# Values estimated by a neural network (not calculations)

BeCoCr4S8 (space group F-43m) was studied in ML-r2SCAN, where its E_coh equals 4.3 eV/atom.
Within ML-r2SCAN, Ca17VMg (space group P4/nbm, tetragonal) is found to have an E_coh of 2.2 eV/atom.
Within ML-r2SCAN+rVV10, TiMg2La2GeN6 (space group P1, triclinic) is found to have an E_coh of 5.5 eV/atom.
ThScNaCsTe2 (space group P4mm, tetragonal) was studied in ML-r2SCAN, where its E_coh equals 3.7 eV/atom.
Within ML-r2SCAN, AgGa3Sn (space group P21/m) is found to have an E_coh of 2.8 eV/atom.
Sc2Ru3Sn (space group Cmmm) was studied in ML-r2SCAN, where its E_coh equals 5.6 eV/atom.
TiLi3CsTeS3 (space group P21, monoclinic) was studied in ML-r2SCAN+rVV10, where its E_coh equals 3.9 eV/atom.
ReRb2Cl5F (space group I4mm, tetragonal) was studied in ML-r2SCAN+rVV10, where its E_coh equals 3.7 eV/atom.
Within ML-r2SCAN, CuNbPtS4 (space group I-4) is found to have an E_coh of 4.6 eV/atom.
HfCsCuLiO4 (space group P2/c, monoclinic) was studied in ML-r2SCAN, where its E_coh equals 5.2 eV/atom.
Within ML-r2SCAN, InRuW (space group Ama2, orthorhombic) is found to have an E_coh of 5.5 eV/atom.
Co2ThAs2 (space group I4/mmm, tetragonal) was studied in ML-r2SCAN, where its E_coh equals 5.0 eV/atom.
Within ML-r2SCAN, MgGd2O4 (space group Pbam, orthorhombic) is found to have an E_coh of 6.4 eV/atom.
Mo2MgNa2 (space group Cm, monoclinic) was studied in ML-r2SCAN+rVV10, where its E_coh equals 3.0 eV/atom.
Within ML-r2SCAN+rVV10, SrK2I2Cl2 (space group I4/mmm, tetragonal) is found to have an E_coh of 3.5 eV/atom.
PtCs3O4 (space group P63, hexagonal) was studied in ML-r2SCAN, where its E_coh equals 3.6 eV/atom.